ML estimates for known or invented materials (not calculations):

Sr3ZrO5 [C2/m], (10-1) surface, from the bulk band edges; ML-HSE06; ionization potential 4.78 eV
Co(Nb₄H₆N₈)(N₃)₂ [P-1], (01-1)-oriented surface, from the bulk band edges; ML-HSE06; ionization potential 5.69 eV
Ag₂CdGeTe₄ [I-42m], (001)-oriented surface, from the bulk band edges; ML-r2SCAN+rVV10; ionization potential 4.81 eV
NaPrO₂ [I4₁/amd], (110)-oriented surface, from the bulk band edges; ML-r2SCAN (remark: 4f levels left out); ionization potential 4.32 eV
TlSbSe₂ [R-3m], (0001)-oriented surface, from the bulk band edges; ML-r2SCAN+rVV10; ionization potential 3.53 eV
CdZnF4 [I41/a], (112) surface, from the bulk band edges; ML-HSE06; ionization potential 10.37 eV
BaCaSiO₄ [P3], (10-11)-oriented surface, from the bulk band edges; ML-r2SCAN; ionization potential 5.15 eV
Gd3LuBO6F3 [P-1], (01-2) surface, from the bulk band edges; ML-r2SCAN; ionization potential 6.57 eV
Ca₃Zr₂Te₂Se₂O₁₅ [Cmcm], (023)-oriented surface, from the bulk band edges; ML-HSE06; ionization potential 6.84 eV
KPdSe₂ [R-3m], (02-21)-oriented surface, from the bulk band edges; ML-r2SCAN+rVV10; ionization potential 4.65 eV
Zn₄MnSe₅ [Cm], (010)-oriented surface, from the bulk band edges; ML-r2SCAN+rVV10; ionization potential 5.88 eV
Li₄Al₃In₉P₈S₈ [I2₁3], (312)-oriented surface, from the bulk band edges; ML-HSE06; ionization potential 6.16 eV
RbBaPdTaO₆ [F-43m], (110)-oriented surface, from the bulk band edges; ML-HSE06; ionization potential 7.40 eV
Sn(CF₆)₂ [P-1], (011)-oriented surface, from the bulk band edges; ML-HSE06; ionization potential 11.79 eV
Ba2ZnWO6 [Fm-3m], (111) surface, from the bulk band edges; ML-r2SCAN; ionization potential 4.77 eV
CaCu₂Te₂ [Pnma], (210)-oriented surface, from the bulk band edges; ML-r2SCAN+rVV10; ionization potential 4.25 eV